Learned estimates of DFT results for real and hypothetical materials.

Calculations on amorphous C84Si11N5 at 2.329 g/cm³ with ML-r2SCAN+rVV10 (remark: a learned potential made the glass; the potential biases the coordination) yield a mean coordination number of 3. Calculations on Al1 Bi3 Se6 (space group Cmc2₁, no. 36) with ML-r2SCAN yield a r2SCAN band gap without spin-orbit coupling of 1.4 eV. Calculations on YTi2Te4 (space group C2/m) with ML-r2SCAN+rVV10 yield an optical dielectric constant (imaginary part, 633 nm) of 7. With ML-r2SCAN, we obtain for Al2 Ga1 Pd5 (space group Pbam, no. 55) an estimated Eg^SOC of 0.0 eV.